Estimated by a model fitted to DFT

| compound | space group | case | functional | remark | result |
|---|---|---|---|---|---|
| HfO2 | Pca21 | N on O's site next to interstitial N | surrogate hybrid DFT (HSE06) | - | binding energy (positive if they attract) (between neutral defects) 1.8 eV |
| indium phosphide | - | complex formed by a potassium substitutional on indium and a tin substitutional on indium | ML-hybrid DFT (HSE06) | - | binding energy (positive if they attract) (Fermi level at mid-gap) 0.65 eV |
| HZO | Pc | complex formed by a tantalum substitutional on hafnium and a tellurium substitutional on oxygen, chemically ordered alloy | ML-predicted hybrid DFT (HSE06) | - | binding energy (positive if they attract) (Ta_Hf(-3) + Te_O(-2) → Ta_Hf–Te_O(-5)) 0.87 eV |
| 4H-silicon carbide | - | complex formed by an arsenic substitutional on carbon and a fluorine interstitial | surrogate hybrid DFT (HSE06) | - | binding energy (positive if they attract) (As_C(+1) + F_i(+1) → As_C–F_i(+2)) -0.36 eV |
| c-indium oxide | - | complex formed by a tin substitutional on indium and a carbon interstitial | ML-predicted hybrid DFT (HSE06) | shallow levels aren't counted | transition level above valence band (+5/+3) 1.16 eV |
| α-quartz GeO2 | P3121 | S on O's site next to a vacancy of O | ML-estimated hybrid DFT (HSE06) | - | binding energy (positive if they attract) (S_O(+1) + v_O(+2) → S_O–v_O(+3)) -0.55 eV |
| gallium nitride | - | complex formed by a hafnium substitutional on gallium and a lithium interstitial | estimated hybrid DFT (HSE06) | - | binding energy (positive if they attract) (Hf_Ga(+1) + Li_i(+1) → Hf_Ga–Li_i(+2)) -0.39 eV |
| molybdenum | - | migration of the Fe_Mo–V_Mo pair | ML-predicted DFT (r2SCAN) | - | migration barrier 1.43 eV |
| silicon | - | complex formed by a substitutional palladium atom and a cobalt interstitial | ML-predicted hybrid DFT (HSE06) | shallow levels aren't counted | transition level above valence band (+1/0) 0.48 eV |
| θ-alumina | C2/m | complex formed by a carbon substitutional on oxygen and a magnesium substitutional on aluminum | ML-hybrid DFT (HSE06) | - | binding energy (positive if they attract) (C_O(-1) + Mg_Al(-1) → C_O–Mg_Al(-2)) -0.99 eV |
| β-Ga2O3 | C2/m | Ti on Ga's site next to interstitial Li | ML-estimated hybrid DFT (HSE06) | - | binding energy (positive if they attract) (Ti_Ga(+1) + Li_i(+1) → Ti_Ga–Li_i(+2)) -0.38 eV |
| cubic diamond (carbon) | - | complex formed by a substitutional aluminum atom and a substitutional gold atom | ML-estimated hybrid DFT (HSE06) | shallow levels aren't counted | transition level above valence band (+1/0) 0.66 eV |
| zinc-blende GaSb | F-43m | O on Sb's site next to Si on Ga's site | ML-predicted hybrid DFT (HSE06) | - | binding energy (positive if they attract) (Fermi level at the conduction band's bottom) 0.88 eV |
| α-quartz silica | P3221 | migration of the S_O–V_O pair, q = -2 | ML-predicted hybrid DFT (HSE06) | - | migration barrier 5.35 eV |
| ceria (CeO2) | Fm-3m | complex formed by a fluorine substitutional on oxygen and a hydrogen interstitial | ML-hybrid DFT (HSE06) | - | binding energy (positive if they attract) (F_O(+1) + H_i(0) + e⁻ → F_O–H_i(0)) 0.12 eV |
| wurtzite ZnO | P63mc | Mo on Zn's site next to S on O's site | ML-hybrid DFT (HSE06) | - | binding energy (positive if they attract) (Mo_Zn(+2) + S_O(0) → Mo_Zn–S_O(+2)) -0.04 eV |